Values estimated by a neural network for materials that may not exist (not first-principles results):

With ML-r2SCAN shifted to the HSE06 gap, we obtain for Cr₂Al₂Ba₅Te₆S₅ in C2 a n at 589 nm of 2.86.
Calculations on NaTaO2 in P63/mmc with an ML model of an independent-particle absorption spectrum (r2SCAN, shifted to HSE06's gap) yield a n at 589 nm of 2.92.
With ML-r2SCAN+U shifted to the HSE06 gap, we obtain for MnFe₃V₄O₁₆ in P1 a n at 589 nm of 2.27.
With ML-r2SCAN+rVV10 shifted to the HSE06 gap, we obtain for C₁₀H₁₃YCl₂O₂ in P1̄ a n at 589 nm of 1.74.
With ML-r2SCAN+U shifted to the HSE06 gap, we obtain for CoFe₂Li₆O₇ in P4₂/nmc a n at 589 nm of 1.93.
Calculations on IrCoTlS₃ in P2₁/m with ML-r2SCAN shifted to the HSE06 gap yield a n at 589 nm of 3.95.
With ML-r2SCAN+U shifted to the HSE06 gap, we obtain for P3O7 in P-62m a n at 589 nm of 1.62.
Calculations on CdSrFr₂At₆ in I4/m with ML-r2SCAN+rVV10 shifted to the HSE06 gap yield a n at 589 nm of 2.25.
Calculations on TiGe10Se3O24 in C2 with ML-r2SCAN+U shifted to the HSE06 gap yield a n at 589 nm of 1.86.
Calculations on SnNbKS₄ in Pnma with ML-r2SCAN shifted to the HSE06 gap yield a n at 589 nm of 3.38.
Calculations on Li₃NaRb₉Cs₃Si₁₆ in Pnma with ML-r2SCAN shifted to the HSE06 gap yield a n at 589 nm of 3.22.
With ML-r2SCAN+rVV10 shifted to the HSE06 gap, we obtain for F₁₄H₁₂N₂CuO₂ in P2₁/c a n at 589 nm of 1.41.
Calculations on HTaSiO₅ in C2/c with ML-r2SCAN shifted to the HSE06 gap yield a n at 589 nm of 1.88.
With ML-r2SCAN+rVV10 shifted to the HSE06 gap, we obtain for KSi₃AsP₂ in Pmc2₁ a n at 589 nm of 3.07.
With ML-r2SCAN shifted to the HSE06 gap, we obtain for BaSnP2O8 in C2/c a n at 589 nm of 1.66.
Calculations on CeAgNaO₃ in P2₁/m with ML-r2SCAN shifted to the HSE06 gap yield a n at 589 nm of 2.16.
Calculations on CrBa₂SbO₆ in P6₃/mmc with ML-r2SCAN+U shifted to the HSE06 gap yield a n at 589 nm of 2.06.
Calculations on EuCsS₃ in Pnma with ML-r2SCAN+rVV10 shifted to the HSE06 gap yield a n at 589 nm of 2.20.
With ML-r2SCAN shifted to the HSE06 gap, we obtain for CaAgAsO4 in I-4 a n at 589 nm of 1.73.
With ML-r2SCAN+rVV10 shifted to the HSE06 gap, we obtain for C₁₃H₁₂SbCl₃N₂ in P1̄ a n at 589 nm of 2.01.
Calculations on Np₃NiK₄O₁₂ in Im3̄m with ML-r2SCAN shifted to the HSE06 gap yield a n at 589 nm of 2.13.
Calculations on Ni₃Na₂Cs₂Sb₂O₁₀ in C2/m with ML-r2SCAN+U shifted to the HSE06 gap yield a n at 589 nm of 1.92.
Calculations on LaPbRbCl₆ in P3̄1c with ML-r2SCAN shifted to the HSE06 gap+SOC yield a n at 589 nm of 1.74.
Calculations on CaB₂N₂H₁₀ in P1 with ML-r2SCAN+rVV10 shifted to the HSE06 gap yield a n at 589 nm of 1.63.